Formula	Space group	Case	Theory	Remark	Result
amorphous HfO2-Al2O3-SiO2 (molar ratio 88.5:4.2:7.3)	-	-	ML-r2SCAN+rVV10	a learned potential made the glass	mean bond length 2.06 Å
RaBiO3	Pm-3m	-	ML-r²SCAN	-	rms Fermi velocity 8 ×10⁵ m/s
Ru6In2N	P4/mmm	-	ML-r²SCAN	-	interband ε2 (0.5 eV) 90
SrBe2S3	P-3m1	T = 300 K	ML-r²SCAN	-	isochoric heat capacity 1.8 MJ/(m³ K)
LiPuClF4	C2/m	-	ML-PBEsol+U	-	strongest infrared line's intensity 552 km/mol
ScNi3	P-4m2	-	ML-r²SCAN	-	elastic constant (C44) 88 GPa
VPd8Zn2	C2/m	-	ML-r²SCAN	-	largest spin moment within a sphere 1.6 μB
TiMn4W5	P4/mmm	-	ML-r²SCAN	-	longitudinal sound speed 4.9 km/s